Estimated by a model fitted to DFT

Within ML-HSE06, the 1NN complex of an interstitial Fe atom with one P atom in place of a host Al atom in theta-Al2O3 in C2/m (remark: shallow levels aren't counted) is found to have a -1/-2 level, VBM-referenced of 5.82 eV.
Within ML-HSE06, a nearest-neighbor pair of an extra, interstitial Ni atom and Zr in place of one Al atom in wurtzite AlN (remark: shallow levels aren't counted) is found to have a position of the +3/+2 level above the VBM of 0.43 eV.
A complex of Ca at a site normally held by In and Mg substituting for In at nearest-neighbour separation in InGaZnO4 in P2/m (an ordered alloy) was studied in ML-predicted HSE06 (remark: shallow levels aren't counted), where its energy of the -1/-2 transition above the valence band top equals 1.08 eV.
Within ML-estimated HSE06, the first-neighbour pair formed by a single Na interstitial and one S atom in place of a host F atom in fluorite CaF2 (remark: shallow levels aren't counted) is found to have a +2/+1 ionization level above the VBM of 3.29 eV.
Within ML-estimated HSE06, Ge on Si's site next to Li on Si's site in α-quartz SiO2 (remark: shallow levels aren't counted) is found to have a ε(+1/0) referenced to the valence band edge of 1.51 eV.
Within ML-HSE06, the Ca_Sr-Sc_Ti complex in antiferrodistortive SrTiO3 (remark: shallow levels aren't counted) is found to have a ε(0/-1) referenced to the valence band edge of 0.45 eV.
A complex of antimony on the carbon site and a hydrogen atom at an interstitial site in 4H-SiC was studied in ML-predicted HSE06 (remark: shallow levels aren't counted), where its +2/0 level, VBM-referenced equals 1.29 eV.
Within surrogate HSE06, the As_In-Ni_i pair in zinc-blende InP (remark: shallow levels aren't counted) is found to have a transition level for +1/0 relative to the VBM of 0.71 eV.
Within ML-predicted HSE06, Fe on Y's site next to Sb on Y's site in cubic Y2O3 in Ia-3 (remark: shallow levels aren't counted) is found to have a transition level above valence band (+1/-1) of 3.42 eV.
Within ML-predicted HSE06, the Cl interstitial adjacent to Na substituting for Ge in Ge-I (remark: shallow levels aren't counted) is found to have a thermodynamic -1/-2 level above the valence band of 0.59 eV.
Within ML-HSE06, As on O's site next to Hf on In's site in bixbyite In2O3 (remark: shallow levels aren't counted) is found to have a (+2/0) level measured from the valence band maximum of 1.63 eV.
Interstitial F next to interstitial Na in α-GaN was studied in estimated HSE06 (remark: shallow levels aren't counted), where its thermodynamic +1/0 level above the valence band equals 0.3 eV.
Within ML-predicted HSE06, Mn at an interstitial site in the first coordination shell of substitutional Sr on the Cd site in zinc-blende CdTe (remark: shallow levels aren't counted) is found to have a transition level above valence band (+1/0) of 1.34 eV.
An extra N atom between lattice sites directly beside one Cu atom in place of a host Be atom in wurtzite BeO in P63mc was studied in ML-predicted HSE06 (remark: shallow levels aren't counted), where its ε(+1/0) − E_V equals 2.52 eV.
A complex of zirconium on the silicon site and an extra, interstitial fluorine atom in HfSiO4 in I41/amd was studied in estimated HSE06 (remark: shallow levels aren't counted), where its transition level above valence band (0/-1) equals 1.53 eV.
Substitutional Ba on the Si sublattice next to P on the N site in β-Si3N4 was studied in ML-estimated HSE06 (remark: shallow levels aren't counted), where its transition level above valence band (+1/0) equals 1.46 eV.
The Cl_i-Cr_i pair in rock-salt MgO was studied in ML-estimated HSE06 (remark: shallow levels aren't counted), where its ε(+4/+3) − E_V equals 1.2 eV.
Within estimated HSE06, one K atom in an interstitial position in the first coordination shell of C on the Hf sublattice in monoclinic HfO2 (remark: shallow levels aren't counted) is found to have a +1/-1 level, VBM-referenced of 3.91 eV.
A nearest-neighbor pair of selenium on the oxygen site and phosphorus in place of one zirconium atom in zircon, ZrSiO4 was studied in estimated HSE06 (remark: shallow levels aren't counted), where its +3/+1 ionization level above the VBM equals 1.1 eV.
Within surrogate HSE06, Mg on the Al sublattice in the first coordination shell of substitutional Si on the La site in rhombohedral LaAlO3 (remark: shallow levels aren't counted) is found to have a ε(0/-2) referenced to the valence band edge of 4.76 eV.
Within ML-HSE06, a complex of Al at a Ga site and a F atom at an interstitial site in beta-Ga2O3 (remark: shallow levels aren't counted) is found to have a position of the +1/0 level above the VBM of 0.58 eV.
Interstitial Fe next to Fe substituting for Zr in monoclinic ZrO2 was studied in estimated HSE06 (remark: shallow levels aren't counted), where its thermodynamic -1/-2 level above the valence band equals 4.33 eV.
Within surrogate HSE06, the La_Ga substitutional defect in the first coordination shell of Ca at a site normally held by Ga in zinc-blende GaAs (remark: shallow levels aren't counted) is found to have a position of the 0/-1 level above the VBM of 0.11 eV.
Sc at a site normally held by Zr paired with Be at a site normally held by Hf at nearest-neighbour distance in Hf0.5Zr0.5O2 in hafnia's polar orthorhombic form, with Hf and Zr in alternate (001) planes was studied in ML-predicted HSE06 (remark: shallow levels aren't counted), where its transition level above valence band (+1/0) equals 0.87 eV.
Within estimated HSE06, the Te-on-O substitution directly beside substitutional La on the Zn site in wurtzite ZnO (remark: shallow levels aren't counted) is found to have a position of the +3/+2 level above the VBM of 0 eV.
The F_O-S_O complex in quartz-type GeO2 was studied in surrogate HSE06 (remark: shallow levels aren't counted), where its transition level above valence band (+1/-1) equals 4.16 eV.
The Cu_i defect with an extra Mn atom between lattice sites as its nearest neighbour in c-Si was studied in ML-estimated HSE06 (remark: shallow levels aren't counted), where its thermodynamic +1/0 level above the valence band equals 0.7 eV.
Within ML-HSE06, a Ni atom at an interstitial site beside P replacing a C atom in C in Fd-3m (remark: shallow levels aren't counted) is found to have a E(+1/0) − E_VBM of 2.86 eV.
Within ML-predicted HSE06, a Zn vacancy next to an extra, interstitial N atom in cubic ZnS (remark: shallow levels aren't counted) is found to have a -1/-2 level relative to the VBM of 2.09 eV.